# Values estimated by a neural network for real and hypothetical materials

When LuWB2 in Amm2, #38 is calculated with ML-DFT-r2SCAN, the unscreened Drude plasma energy is 4.43 eV.
We ran ML-r2SCAN+U on Bi2MnRhO8 in Cmmm (remark: probably metallic, and in good metals electrons carry most of the heat) and found that its glass limit of κ_lat is 1.23 W/(m K).
When Ba3LaAl3Si24Pt9 in Cm is calculated with ML-DFT-r2SCAN, the imaginary part of the dielectric constant due to interband transitions at 0.75 eV is 24.9.
When Ba2AgIn4Hf3 in Pm, #6 is calculated with ML-DFT-r2SCAN, the imaginary permittivity ε″ at 633 nm is 18.4.
We ran ML-r2SCAN+U on the (001) surface of NaCrF5 in C2/c and found that its estimated Eg,surf is 1.04 eV.
When Zn2ZrGeO6 in R3, #146 is calculated with ML-DFT-r2SCAN, the effective hole mass for density of states calculations is 8.2 mₑ.
When La2AlIr3As4 in P-4m2 is calculated with ML-DFT-r2SCAN, the shear sound velocity is 2.15 km s⁻¹.
We ran ML-DFT-r2SCAN on La2Ni3IrW4 in P-4m2 and found that its ρ0λ along the best axis is 12.4 ×10⁻¹⁶ Ω m².
When TiIrNiGa in I-4m2 is calculated with ML-DFT-r2SCAN, the Poisson's ratio σ is 0.338.
We ran ML-DFT-r2SCAN on SrCa3Tl16 in C2/m, #12 and found that its absorption cross section per unit volume of a small sphere in water from 400 to 700 nm is 13.7 μm²/μm³.
When Sc4RhPt2Zn in R-3m is calculated with ML-DFT-r2SCAN, the imaginary permittivity ε″ at 633 nm is 7.7.
When Cu4LiTe4 in I-42m, #121 is calculated with ML-DFT-r2SCAN, the single-crystal elastic constant C66 is 18.5 GPa.